Values estimated by a neural network for real and hypothetical materials (not calculations):

| Compound | Space group | Theory | Bulk modulus [GPa] |
|---|---|---|---|
| La6Si3Ge4N5 | P31m, trigonal | ML-r2SCAN | 85 |
| Pb2GeF8 | Immm, orthorhombic | ML-r2SCAN | 58 |
| RuLa6Se5 | C2/m, monoclinic | ML-r2SCAN+rVV10 | 66 |
| Cr2LaGe2 | I4/mmm, tetragonal | ML-r2SCAN | 84 |
| Al5Y | P6/mmm, hexagonal | ML-r2SCAN | 81 |
| Ru7Fe14Nb9Zr6 | P-3m1, trigonal | ML-r2SCAN | 180 |
| CuNa2N | Cmcm, orthorhombic | ML-r2SCAN | 42 |
| Be2Cu2Pd15Au7 | Pmn21 | ML-r2SCAN | 170 |
| TiPdSn | Ima2 | ML-r2SCAN | 130 |
| AuIn4CdMg4 | P4/mmm, tetragonal | ML-r2SCAN | 49 |
| C14H12CuN6NiO2 | C2/c | ML-r2SCAN+rVV10 | 16 |
| Pt4CoMg5 | P4/mmm, tetragonal | ML-r2SCAN | 122 |